Approximate values from a learned model

| formula | space group | functional | result |
|---|---|---|---|
| tetragonal CdIn2O4 | P4122 | ML-r2SCAN meta-GGA | mean linear thermal expansion at 300 K 5.9 ppm/K |
| cubic Al5Fe2Ru3 | Pm-3m | ML-r2SCAN, quasi-harmonic to first order | mean linear thermal expansion at 300 K by r2SCAN 8.6 10⁻⁶/K |
| hexagonal Hf2Ti | P6/mmm | ML-r2SCAN meta-GGA | mean linear thermal expansion at 300 K 7.1 ppm/K |
| orthorhombic Ca6MgIn5 | Cmmm | ML-r2SCAN, quasi-harmonic to first order | mean linear thermal expansion at 300 K by r2SCAN 19.1 10⁻⁶/K |
| orthorhombic Y5IrSb2 | Pnma | ML-r2SCAN, quasi-harmonic to first order | mean linear thermal expansion at 300 K by r2SCAN 10.9 10⁻⁶/K |
| monoclinic Al3GaFe2Rh2 | P21 | ML-r2SCAN, quasi-harmonic to first order | mean linear thermal expansion at 300 K by r2SCAN 10.6 10⁻⁶/K |
| monoclinic C10H14O4Pd | P21/c | ML-r2SCAN meta-GGA | mean linear thermal expansion at 300 K 21.8 ppm/K |
| tetragonal Cu2Rh5PtB | P4/mmm | ML-r2SCAN, quasi-harmonic to first order | mean linear thermal expansion at 300 K by r2SCAN 9.9 10⁻⁶/K |
| triclinic Gd5Ga2Si6 | P-1 | ML-r2SCAN+rVV10, quasi-harmonic to first order | mean linear thermal expansion at 300 K by r2SCAN 10.8 10⁻⁶/K |
| Sr3Ga3SbGe2O14 | I-4 | ML-r2SCAN meta-GGA | mean linear thermal expansion at 300 K 7.0 ppm/K |
| rhombohedral Ti3Zn3As | R-3 | ML-r2SCAN meta-GGA | mean linear thermal expansion at 300 K 12.1 ppm/K |
| Ba2MgCd3O6 | C222 | ML-r2SCAN, quasi-harmonic to first order | mean linear thermal expansion at 300 K by r2SCAN 12.2 10⁻⁶/K |
| ScPtP | P63/mmc | ML-r2SCAN, quasi-harmonic to first order | mean linear thermal expansion at 300 K by r2SCAN 10.9 10⁻⁶/K |
| TiNi3Ge5 | Pm | ML-r2SCAN, quasi-harmonic to first order | mean linear thermal expansion at 300 K by r2SCAN 11.9 10⁻⁶/K |
| triclinic Hf2Mn2CrCo3Sn2Ru2 | P1 | ML-r2SCAN, quasi-harmonic to first order | mean linear thermal expansion at 300 K by r2SCAN 9.4 10⁻⁶/K |
| hexagonal RbEuCr2O8 | P63cm | ML-r2SCAN meta-GGA | mean linear thermal expansion at 300 K 12.9 ppm/K |
| monoclinic Gd2SiO5 | - | ML-r2SCAN meta-GGA | mean linear thermal expansion at 300 K 7.3 ppm/K |
| rhombohedral Nb7Zn10Tc4W | R3 | ML-r2SCAN, quasi-harmonic to first order | mean linear thermal expansion at 300 K by r2SCAN 8.5 10⁻⁶/K |
| hexagonal SrAl2P2 | P63/mmc | ML-r2SCAN+rVV10 | mean linear thermal expansion at 300 K 8.7 ppm/K |
| Ac2IrO6 | P21/c | ML-r2SCAN, quasi-harmonic to first order | mean linear thermal expansion at 300 K by r2SCAN 7.1 10⁻⁶/K |
| HfNb4In6C2 | Cmcm | ML-r2SCAN, quasi-harmonic to first order | mean linear thermal expansion at 300 K by r2SCAN 9.6 10⁻⁶/K |
| tetragonal Ba2Bi | I4/mmm | ML-r2SCAN+rVV10 | mean linear thermal expansion at 300 K 19.2 ppm/K |
| SrZnAl | C2/m | ML-r2SCAN, quasi-harmonic to first order | mean linear thermal expansion at 300 K by r2SCAN 18.3 10⁻⁶/K |
| tetragonal Hf8PtRh3 | I4/mcm | ML-r2SCAN meta-GGA | mean linear thermal expansion at 300 K 8.0 ppm/K |
| Bi6WO12 | R-3 | ML-r2SCAN+rVV10, quasi-harmonic to first order | mean linear thermal expansion at 300 K by r2SCAN 8.4 10⁻⁶/K |
| tetragonal Ga4SiGeO2 | I-42d | ML-r2SCAN meta-GGA | mean linear thermal expansion at 300 K 8.7 ppm/K |
| ErSrO | R-3m | ML-r2SCAN, quasi-harmonic to first order | mean linear thermal expansion at 300 K by r2SCAN 12.6 10⁻⁶/K |
| orthorhombic LaScAu4B4 | Fmm2 | ML-r2SCAN, quasi-harmonic to first order | mean linear thermal expansion at 300 K by r2SCAN 10.5 10⁻⁶/K |
| cubic HgSe | F-43m | ML-r2SCAN meta-GGA | mean linear thermal expansion at 300 K 4.9 ppm/K |
| triclinic Cd2HgO3 | P1 | ML-r2SCAN+rVV10 | mean linear thermal expansion at 300 K 6.3 ppm/K |
| hexagonal Y3NiAlS7 | P63 | ML-r2SCAN+rVV10 | mean linear thermal expansion at 300 K 10.1 ppm/K |
| orthorhombic ZrTi2C | Cmmm | ML-r2SCAN, quasi-harmonic to first order | mean linear thermal expansion at 300 K by r2SCAN 5.7 10⁻⁶/K |